# Estimates from a network trained on simulations for real and hypothetical materials

| Formula | Symmetry | Theory | Estimated band gap Eg [eV] |
|---|---|---|---|
| BaLi22AgAs9 | Pmmn | ML-r2SCAN | 0.3 |